Neural-network predictions for real and hypothetical materials (not simulated directly).

Task: estimate the ML-hybrid DFT (HSE06) result for the (0 0 1) face of Li₂ZrGeS₄ (#10) (from the bulk band edges).
Answer: ionization potential (IP) 4.3 eV

Task: estimate the ML-DFT (r2SCAN) result for the (0 0 1) face of InSbO₃ (#4) (from the bulk band edges).
Answer: ionization potential (IP) 5.9 eV

Task: estimate the ML-DFT (r2SCAN) result for the (2 0 1̄) face of Pr₂SiO₅ (#15) (from the bulk band edges) (remark: 4f levels left out).
Answer: ionization potential (IP) 6.3 eV

Task: estimate the ML-hybrid DFT (HSE06) result for the (010) surface of YAu2SiTe4 (I222) (from the bulk band edges).
Answer: ionization potential (IP) 5.2 eV